amorphous Si55Al36La9 oxide; an ML model of a learned potential; mass density 2.79 g/cm3